Predictions of a model fitted to DFT for known or invented materials (not calculations):

## film of I4/mmm Na4OI2(001) on R-3c IrF3(10-11)
ML-r2SCAN+rVV10 results
remark: this method failed a lab check
W_sep: 1.3 J/m^2

## Be8Mn [I4/mmm], Mn–Be antisite pair, charge: 0
ML-DFT (r2SCAN) results
formation energy of a close antisite pair: 0.6 eV

## Fm-3m LaSe(100)/F-43m AlSb(110) Schottky contact
ML-r2SCAN+rVV10 with HSE06 band edges results
remark: this method failed a lab check
ΦBn: 1.0 eV

## Zn4BeS5 [I-4m2], Li on Zn's site, in the growth that favours it most
ML-r2SCAN with HSE06 band edges results
remark: further charges may be stable
energy of defect formation with the Fermi level at the gap centre: -0.4 eV

## FeInO3 [R3m], (10-17)-oriented surface, from the bulk band edges
ML-DFT (r2SCAN) results
VBM depth below vacuum: 6.2 eV

## a-SiO2/Ga3Sb interface
ML-DFT (r2SCAN) results
remark: a learned potential made the glass; this method failed a lab check
effective work function of the metal on the dielectric: 4.2 eV

## CeMg8Al6Ag18Au3 [C2/c], Ag–Mg antisite pair, charge: 0
ML-DFT (r2SCAN) results
formation energy of a close antisite pair: 0.0 eV

## TiCuZnGa [Pmmm]
ML-DFT (r2SCAN) results
estimated Eg: 0.0 eV

## Hf2MnRu [P4/mmm], Ru–Mn antisite pair, charge: 0
ML-DFT (r2SCAN) results
formation energy of a close antisite pair: 0.1 eV

## Ca2NbF [P21/c]
ML-G0W0 with spin-orbit coupling results
estimated Eg: 0.7 eV

## a-Al2O3/VRh interface, with 2 interfacial O atoms per nm²
ML-DFT (r2SCAN) results
remark: a learned potential made the glass; this method failed a lab check
effective work function of the metal on the dielectric: 4.4 eV

## Ho4S3 [R-3m], (0001) surface
ML-DFT (r2SCAN) results
workfunction: 3.9 eV